Machine-learning estimates.

With ML-HSE06 on a learned potential's paths, we obtain for Ti migration by the vacancy mechanism in NdAgTi2O6 (Pmc21) (charge: 2, path: the easiest) a migration barrier Em of 2.4 eV. Calculations on Au diffusion via vacancies in Au4Ca6P18SnSr4 (#9) (ion charge: 1, path: the easiest) with ML-HSE06 on a learned potential's paths yield a migration barrier Em of 1.2 eV. With ML-HSE06 on a learned potential's paths, we obtain for O diffusion via vacancies in zinc(II) oxide (#55) (ion charge: -2, path: the easiest) a migration barrier Em of 1.2 eV. With ML-r2SCAN on a learned potential's paths, we obtain for Ge migration by the interstitial mechanism in LaFeGe2 (P21/m) (path: the easiest) a migration barrier Em of 0.3 eV. With ML-r2SCAN on a learned potential's paths, we obtain for O migration by the vacancy mechanism in Ti6Al2O (P-3m1) (path: the easiest) a migration barrier Em of 2.7 eV. Calculations on H diffusion via vacancies in C2H8N2 (#14) (ion charge: 3, path: the easiest) with ML-HSE06 on a learned potential's paths yield a migration barrier Em of 0.4 eV. With ML-r2SCAN on a learned potential's paths, we obtain for Si diffusion via vacancies in N11Nd3Si6 (#100) (ion charge: 2, path: the easiest) a migration barrier Em of 2.8 eV. With ML-HSE06 on a learned potential's paths, we obtain for P diffusion via vacancies in O12P4Sn (#15) (ion charge: 2, path: the easiest) a migration barrier Em of 2.0 eV. With ML-r2SCAN on a learned potential's paths, we obtain for Mg migration by the interstitial mechanism in MgGeP2 (I-42d) (charge: 2, path: the easiest) a migration barrier Em of 0.4 eV. Calculations on Sr diffusion via vacancies in ordered Sr3Sb1.5As0.5 (#14) (ion charge: 3, path: the easiest) with ML-r2SCAN+rVV10 on a learned potential's paths yield a migration barrier Em of 0.7 eV. Calculations on Nb diffusion via vacancies in Cu6NbTaTe8 (#115) (ion charge: 2, path: the easiest) with ML-HSE06 on a learned potential's paths yield a migration barrier Em of 1.9 eV. With ML-HSE06 on a learned potential's paths, we obtain for O migration by the vacancy mechanism in HoOCl (Pmmn) (charge: -2, path: the easiest) a migration barrier Em of 0.8 eV.